Values estimated by a neural network for known or invented materials:

Crystal	Theory	Remark	Formation energy [eV/atom]
amorphous silicon-oxygen-hydrogen (71 at.% Si, 15 at.% O and 14 at.% H, mass density 2.430 g cm⁻³)	ML-r2SCAN+rVV10	a learned potential made the glass	-0.35
a-Zr-La-Ti-O (cation ratio Zr:La:Ti = 68:23:9)	ML-r2SCAN+rVV10	a learned potential made the glass	-3.68
amorphous Zr74Al26 oxynitride with 28% N	ML-r2SCAN+rVV10	a learned potential made the glass	-2.96
amorphous Dy33Se55Te12	ML-r2SCAN+rVV10	a learned potential made the glass	-1.46
a-La-Ta-Al-Zr-O (cation ratio La:Ta:Al:Zr = 54:21:18:7)	ML-r2SCAN+rVV10	a learned potential made the glass	-3.55
amorphous Al51Si38Li11 oxide	ML-r2SCAN+rVV10	a learned potential made the glass	-3.04
amorphous Al43Ge40Si15Sr2 oxide	ML-r2SCAN+rVV10	a learned potential made the glass	-2.51
amorphous Yb66Al34 oxide	ML-r2SCAN+rVV10	a learned potential made the glass	-3.41
amorphous tin-germanium-antimony-tellurium (10 at.% Sn, 24 at.% Ge, 34 at.% Sb and 32 at.% Te)	ML-r2SCAN+rVV10	a learned potential made the glass	0.06
a-(Al0.66Bi0.34)2O3	ML-r2SCAN+rVV10	a learned potential made the glass	-2.57
amorphous tantalum-germanium-selenium (20 at.% Ta, 41 at.% Ge and 39 at.% Se)	ML-r2SCAN+rVV10	a learned potential made the glass	-0.29
a-Si18.8La13.6Ba7.6O48.6N11.4	ML-r2SCAN+rVV10	a learned potential made the glass	-2.98
amorphous silicon-arsenic-tellurium (42 at.% Si, 34 at.% As and 24 at.% Te)	ML-r2SCAN+rVV10	a learned potential made the glass	0.07
a-Hf-Al-W-O (cation ratio Hf:Al:W = 55:33:12)	ML-r2SCAN+rVV10	a learned potential made the glass	-3.33
amorphous Ni29Fe42B29	ML-r²SCAN	a learned potential made the glass	-0.06
a-Zr-Ta-Ba-O (cation ratio Zr:Ta:Ba = 53:39:8)	ML-r2SCAN+rVV10	a learned potential made the glass	-3.40
amorphous Mo40Si37Zr23 oxynitride with 39% N	ML-r2SCAN+rVV10	a learned potential made the glass	-2.17
a-Hf22.2Y21.3O17N39.6	ML-r2SCAN+rVV10	a learned potential made the glass	-2.34
amorphous zirconium-boron-carbon (36 at.% Zr, 41 at.% B and 23 at.% C, mass density 2.148 g cm⁻³)	ML-r2SCAN+rVV10	a learned potential made the glass	-0.37
a-Sc-Ta-O (cation ratio Sc:Ta = 52:48)	ML-r2SCAN+rVV10	a learned potential made the glass	-3.41
a-Al-Si-Y-Sc-O (cation ratio Al:Si:Y:Sc = 40:25:19:16)	ML-r2SCAN+rVV10	a learned potential made the glass	-3.37
amorphous iron-titanium-boron alloy (70 at.% Fe, 5 at.% Ti and 25 at.% B)	ML-r²SCAN	a learned potential made the glass	-0.03
amorphous tungsten-nickel-silicon-boron (14 at.% W, 5 at.% Ni, 26 at.% Si and 55 at.% B)	ML-r²SCAN	a learned potential made the glass	0.16
a-W-In-Ge-O (cation ratio W:In:Ge = 47:40:13)	ML-r2SCAN+rVV10	a learned potential made the glass	-2.05
amorphous Zn83In17 oxide	ML-r2SCAN+rVV10	a learned potential made the glass	-1.57
amorphous nickel-cobalt-boron alloy (71 at.% Ni, 12 at.% Co and 17 at.% B)	ML-r²SCAN	a learned potential made the glass	0.00
amorphous zirconium-nickel-yttrium alloy (67 at.% Zr, 18 at.% Ni and 15 at.% Y)	ML-r²SCAN	a learned potential made the glass	-0.02
a-Si0.275B0.637C0.088:H (9 at.% H, mass density 2.236 g cm⁻³)	ML-r2SCAN+rVV10	a learned potential made the glass	0.26
amorphous scandium-tellurium-sulfur (27 at.% Sc, 46 at.% Te and 27 at.% S)	ML-r2SCAN+rVV10	a learned potential made the glass	-0.87
a-Al20.9Si11.9Ca8.2O50.8N8.3	ML-r2SCAN+rVV10	a learned potential made the glass	-2.90
amorphous titanium-tungsten-selenium (51 at.% Ti, 29 at.% W and 20 at.% Se)	ML-r2SCAN+rVV10	a learned potential made the glass	-0.31
a-Si32.8B6.7Ti2.5O12.8N45.2	ML-r2SCAN+rVV10	a learned potential made the glass	-1.43